Approximate values: calculated results with some random noise added.

For reference, the approximate r2SCAN pairing energy (positive = bound) for Sc(Hf)^{-} + V(O)^{+} -> (Sc(Hf)-V(O))^{0} for a Sc–vacancy defect pair (ScHf–VO) in hafnium zirconium oxide (HfZrO4) (Pc, atomically ordered alloy) is 0.76 eV.
If approximate r2SCAN is used for Ti migration by the interstitial mechanism in HfZrO4 (Pc, ordered ferroelectric, charge +4) (remark: The lowest form's or the saddle's largest moves, in the smaller cell and then in HSE06, add up to over 0.8 Å, so HSE06's value is less sure), the resulting upper-bound estimate of the (0 1 0) in-plane migration energy barrier is 3.42 eV.
Within approximate HSE06, the transition level (0/2−) above Ev for a Na–H defect pair (Na(Ca)–H(i)) in fluorite CaF2 comes to 6.5 eV.
This section concerns Al- or Ga-site Si at the AlN-on-GaN(0001) interface (2.85 × 10¹⁴ atoms per square centimeter), whose energy of segregation to the interface from within GaN in approximate r2SCAN is 0.19 eV.
Result for a Ta–vacancy defect pair (TaHf–VO) in hafnium zirconium oxide (HfZrO4) (Pc, atomically ordered alloy), approximate HSE06 level, pairing energy (positive = bound) for neutral pair from neutral constituents: about 0.14 eV.
With approximate r²SCAN+rVV10 with HSE06 band edges, the conduction band offset (MoO3 relative to WSe2) for 1L-MoO3/1L-WSe2 (remark: unreliable, as it has next to no gap) is about -1.58 eV.
